Estimates, from a fitted model

For each compound: ML-estimated band gap [eV]; ML-estimated formation energy [eV/atom]; ML-estimated linear thermal expansion coefficient [ppm/K]; ML-estimated thermal conductivity [W/(m K)]; ML-estimated modulus of rigidity [GPa]
Cd0.28Ca0.72O: 4.19 -2.75 12.9 6.6 70
AgEr₀.₄₅In₀.₅₅S₂: 1.87 -0.95 11.5 0.64 20.3
Sr6Ba4Ge5Te6Se14: 1.85 -1.43 15.8 0.70 16.0
Br$_{9}$K$_{4}$MnPr: 3.93 -1.92 31.7 0.492 8.3
Fe$_{0.9}$Ge$_{0.1}$SbS: 0.27 -0.38 12.0 4.48 77
V$_{3}$BiSr$_{0.15}$Pb$_{2.85}$O$_{12}$: 2.54 -1.96 11.8 1.09 27.3
Ga$_{0.68}$In$_{0.32}$As$_{0.173}$Sb$_{0.827}$: 0.49 -0.21 6.5 4.04 29.6
Cd$_{4}$CsGa$_{9}$Se$_{18}$: 2.43 -0.79 9.9 1.46 19.2
CsPb$_{0.1}$Sn$_{0.9}$I$_{3}$: 1.27 -1.03 30.2 0.352 7.4
K$_{0.03}$Tl$_{2.97}$SbS$_{4}$: 1.83 -0.34 22.6 0.475 7.5
Cs3Bi0.65Sb1.35Br9: 2.40 -1.31 34.3 0.258 7.3
BiSSbSe$_{2}$: 0.71 -0.29 15.8 0.67 19.1
BiGaHo$_{4}$S$_{9}$: 2.01 -1.72 11.3 0.81 32.1
Zn$_{0.79}$Hg$_{0.21}$Se: 1.54 -0.71 7.1 1.82 24.7
C$_{2}$F$_{3}$LiN$_{4}$Sm$_{2}$: 4.24 -1.97 16.9 2.27 38.4
BaIS: 2.93 -1.88 21.9 0.87 11.9